Estimated by a model fitted to DFT

| formula | theory | remark | work of separation W_sep [J m-2] |
|---|---|---|---|
| tetragonal Nb5Se4(110) on an orthorhombic Sr3SiO(001) substrate | estimated r2SCAN+rVV10 | this method failed a lab check: work of separation | 1.1 |
| Fm-3m PbSe(110) on Pna21 ZnCl2(010) | estimated r2SCAN+rVV10 | - | 0.6 |
| Fm-3m Rh2P(110) on R-3m AgInO2(01-12) | estimated r2SCAN+rVV10 | this method failed a lab check: work of separation | 1.3 |
| cubic Lu2Ti2O7(100) on a rhombohedral AlF3(01-12) substrate | estimated r2SCAN+rVV10 | - | 1.4 |
| cubic Cu(111) on a cubic V3Ge(111) substrate | estimated r2SCAN+rVV10 | - | 3.4 |
| P63/mmc Mg(10-11) on I41/amd Sn(100) | estimated r2SCAN+rVV10 | - | 1.3 |
| cubic TiRu(110) on a tetragonal CuGaS2(110) substrate | estimated r2SCAN+rVV10 | this method failed a lab check: work of separation | 2.5 |
| cubic Cu(110) on a cubic Ir(110) substrate | estimated r2SCAN+rVV10 | - | 4.3 |